compound & space group & theory & electron effective mass [m₀] \\
\hline
BaMgTe2 & R-3m & ML-r2SCAN+rVV10 & 0.40 \\
Cd3S2BrCl & P213 & ML-r2SCAN+rVV10 & 0.244 \\
Ba3Lu3NbTe3O19 & #2 & ML-r2SCAN meta-GGA & 1.03 \\
Mn2CrRe3O15 & P212121 & ML-r2SCAN meta-GGA & 11.9 \\
BaBiCuSe3 & #11 & ML-r2SCAN+rVV10 & 0.37 \\
CuTiGeO5 & #1 & ML-r2SCAN meta-GGA & 8.2 \\
C10H8CaMnO11 & #15 & ML-r2SCAN+rVV10 & 5.4 \\
KCuZnTiSe3S & Ama2 & ML-r2SCAN+rVV10 & 3.4 \\
CaZn2F6 & #162 & ML-r2SCAN meta-GGA & 0.54 \\
C12H12N2O4 & #9 & ML-r2SCAN+rVV10 & 5.6 \\
Sr2AgIrO6 & P-1 & ML-r2SCAN meta-GGA & 2.64 \\
Be3Ce2HfN6 & #2 & ML-r2SCAN meta-GGA & 14.4 \\